Learned estimates of DFT results

Calculations on Sn4OS3 [Pmn21] with ML-r2SCAN+rVV10 yield an effective mass of electrons of 0.46 m0.
Calculations on MgBr2F8 [P3, trigonal] with ML-DFT-r2SCAN yield an effective mass of electrons of 3.3 m0.
Calculations on BiScTeO6 [P-1, triclinic] with ML-DFT-r2SCAN yield an effective mass of electrons of 0.83 m0.
With ML-DFT-r2SCAN, we obtain for GaScP6O18 [P21/c, monoclinic] an effective mass of electrons of 10.3 m0.
With ML-r2SCAN+rVV10, we obtain for Rb6Tc3Br6Cl4F8 [P1] an effective mass of electrons of 32 m0.
Calculations on ZrInCuS3 [P1, triclinic] with ML-DFT-r2SCAN yield an effective mass of electrons of 0.87 m0.
Calculations on Cu5Gd2B4O14 [P-1, triclinic] with ML-DFT-r2SCAN yield an effective mass of electrons of 15.7 m0.
With ML-DFT-r2SCAN, we obtain for SnSr2Se3 [Immm, orthorhombic] an effective mass of electrons of 0.224 m0.
With ML-DFT-r2SCAN, we obtain for Co3As2PO12 [P1, triclinic] an effective mass of electrons of 23.2 m0.
With ML-r2SCAN+rVV10, we obtain for MgCl2O8 [R-3, rhombohedral] an effective mass of electrons of 0.63 m0.
Calculations on CuLi2O2 [Cc, monoclinic] with ML-r2SCAN, without spin-orbit coupling, over all directions yield an effective mass of electrons of 7.0 m0.
Calculations on Y2SrTe4 [I-42d, tetragonal] with ML-r2SCAN+rVV10 yield an effective mass of electrons of 0.67 m0.
Calculations on Ca4Bi2O9 [P63/m] with ML-DFT-r2SCAN yield an effective mass of electrons of 0.56 m0.
With ML-DFT-r2SCAN, we obtain for AlInNa2F6 [P4/n, tetragonal] an effective mass of electrons of 0.88 m0.
Calculations on Tl4H8N16S2 [P-1] with ML-r2SCAN+rVV10 yield an effective mass of electrons of 1.35 m0.
With ML-r2SCAN+rVV10, we obtain for Zr(NH3)F4 [P-1] an effective mass of electrons of 7.6 m0.
Calculations on Re4Co2Zn5N12 [P-6, hexagonal] with ML-DFT-r2SCAN yield an effective mass of electrons of 1.89 m0.
With ML-r2SCAN+U, we obtain for CrAlF6 [R-3, rhombohedral] an effective mass of electrons of 6.1 m0.
Calculations on La3RbSnSe7 [P63] with ML-r2SCAN+rVV10 yield an effective mass of electrons of 1.14 m0.
With ML-r2SCAN+rVV10, we obtain for Cs2LuAgBr6 [Fm-3m] an effective mass of electrons of 0.32 m0.
With ML-r2SCAN+rVV10, we obtain for HgK2ICl3 [Cm, monoclinic] an effective mass of electrons of 0.58 m0.
Calculations on BeKH3 [P21/c, monoclinic] with ML-DFT-r2SCAN yield an effective mass of electrons of 0.90 m0.
With ML-r2SCAN+rVV10, we obtain for NaSbSe2 [P1, triclinic] an effective mass of electrons of 0.41 m0.
With ML-r2SCAN+rVV10, we obtain for Th3SiS8 [I-42m, tetragonal] an effective mass of electrons of 1.37 m0.